# Learned estimates of DFT results for possibly hypothetical materials (not calculations)

| Formula | Space group | Case | Method | Result |
|---|---|---|---|---|
| MgY2O4 | Pnma | (010)-oriented surface | an ML model of the study of adsorption in HSE06+D4 (starting from r2SCAN's structures) | adsorption energy of fluorine from HSE06 with the D4 dispersion correction -0.3 eV |
| TaNiGe | Pnma | (100)-oriented surface | an ML model of the study of adsorption in HSE06 (starting from r2SCAN's structures) | E_ads of OH (HSE06) -1.7 eV |
| SrHfO3 | C2/c | (021)-oriented surface | ML-RPBE | H adsorption energy (RPBE) 0.9 eV |
| Si3Tc2 | R-3m | (01-15)-oriented surface | an ML model of the study of adsorption in HSE06+D4 (starting from r2SCAN's structures) | adsorption energy of fluorine from HSE06 with the D4 dispersion correction -1.2 eV |
| YNiO2 | P4/mmm | (001)-oriented surface | ML-RPBE | ΔE_OH* (RPBE) -1.1 eV |
| AgInTe4 | P2/m | (100)-oriented surface | ML-RPBE | O adsorption energy (RPBE) 1.6 eV |
| Cr4ZrS8 | P63/mmc | (0001)-oriented surface | an ML model of the study of adsorption in HSE06+D4 (starting from r2SCAN's structures) | adsorption energy of hydrogen from HSE06 with the D4 dispersion correction -0.3 eV |
| Ti5Nb5V2 | C2/m | (112)-oriented surface | ML-RPBE | ΔE_OH* (RPBE) -2.0 eV |
| Ba4Sr4Ni3As4N4 | C2/m | (11-2)-oriented surface | ML-RPBE | ΔE_OOH* (RPBE) 2.1 eV |
| BiScAlTe3 | R-3m | (10-110)-oriented surface | an ML model of the study of adsorption in HSE06 (starting from r2SCAN's structures) | E_ads of CO (HSE06) -0.5 eV |
| Heusler DyPd2Pb | - | (110)-oriented surface | an ML model of the study of adsorption in HSE06 (starting from r2SCAN's structures) | H adsorption energy (HSE06) -0.5 eV |
| Tm2Pd3Ge5 | C2/c | (31-3)-oriented surface | ML-RPBE | ΔE_CO* (RPBE) -0.7 eV |
| Ir2CoH2 | I4/mmm | (001) surface | ML-RPBE | H adsorption energy (RPBE) -0.3 eV |
| NbCu6Ag | P4/mmm | (001) surface | an ML model of the study of adsorption in HSE06+D4 (starting from r2SCAN's structures) | HSE06-D4 adsorption energy of CO -1.2 eV |
| TbPd3Bi2 | C2/m | (20-1)-oriented surface | an ML model of the study of adsorption in HSE06+D4 (starting from r2SCAN's structures) | adsorption energy of nitrogen from HSE06 with the D4 dispersion correction 0.6 eV |
| Pd5Ag4 | I4/mmm | (103)-oriented surface | ML-RPBE | N adsorption energy (RPBE) 1.1 eV |